Machine-learning estimates for materials that may not exist:

When the (101) surface of Y2AgO2 (I4/mmm) is calculated with ML-RPBE, the DFT-RPBE adsorption energy E_ads of H is -0.52 eV. We ran ML-RPBE on the (10-12) Sc2CuCGa2 surface (#156) and found that its DFT-RPBE adsorption energy E_ads of O is -2.04 eV. When the (100) VRh4Ga3 surface (#139) is calculated with an ML model of the study of adsorption in HSE06 (starting from r2SCAN's structures), the HSE06 ΔE_ads(S) is -2.21 eV. When the (01-12) Lu2Bi3Se surface (#164) is calculated with ML-RPBE, the DFT-RPBE adsorption energy E_ads of S is -1.21 eV. When the (101) BeAl2O4 surface (#74) is calculated with an ML model of the study of adsorption in HSE06 (starting from r2SCAN's structures), the ΔE_ads(NH3) at the HSE06 level is -1.53 eV. When the (22-43) InAl2GeO6 surface (#148) is calculated with an ML model of the study of adsorption in HSE06+D4 (starting from r2SCAN's structures), the CO adsorption energy (HSE06+D4) is -0.60 eV. We ran ML-DFT (r2SCAN) on the (100) Y2MnRu5B2 surface (#127) and found that its O adsorption energy (r2SCAN) is -2.02 eV. We ran an ML model of the study of adsorption in HSE06+D4 (starting from r2SCAN's structures) on the (0001) Y2GaN surface (#194) and found that its OH adsorption energy (HSE06+D4) is -3.10 eV. When the (101) YNiGe surface (#62) is calculated with ML-DFT (r2SCAN), the H adsorption energy (r2SCAN) is -0.86 eV. We ran ML-DFT (r2SCAN) on the (112) NiHf3 surface (#139) and found that its C adsorption energy (r2SCAN) is 0.25 eV. When the (112) AcCuGe surface (#109) is calculated with an ML model of the study of adsorption in HSE06 (starting from r2SCAN's structures), the ΔE_ads(CO) at the HSE06 level is -1.21 eV. When the (010) Co2Mn9 surface (#63) is calculated with ML-RPBE, the DFT-RPBE OH adsorption energy is -0.88 eV.